Surrogate-model predictions for materials that may not exist (not calculations).

[ML-r2SCAN+rVV10] BiOI monolayer/TiSe2 interface: unrelaxed work of separation = 0.2 J/m²
[ML-r2SCAN with HSE06 band edges] SnO2 (P42/mnm), In on Sn's site (remark: further charges may be stable): transition level above valence band (+1/0) = 0.2 eV
[ML-r2SCAN+rVV10] amorphous Hf57Al24Zr19 oxide (remark: a learned potential made the glass): formation energy = -3.6 eV/atom
[ML-r2SCAN+rVV10 with HSE06 band edges] interface between TiAl(101) and La2SiO5(100): electron barrier = 1.8 eV
[ML-HSE06] barium palladium titanium oxide Ba2PdTiO6 (Fm-3m, no. 225): estimated band gap = 2.0 eV
[an ML model of a dielectric-dependent hybrid+SOC] PbHfxTi1−xO3 (x = 0.75)/AgTaO3, coherently strained to (001)-oriented BiSc0.5In0.5O3 (remark: this method failed a lab check): electron barrier from the first layer into the second = -0.3 eV
[ML-r2SCAN] Y8Ge5S (I-4, no. 82): plasma frequency = 1.5 eV
[ML-r2SCAN] DyMg3Zr3N3 (P21/m): bulk modulus = 95 GPa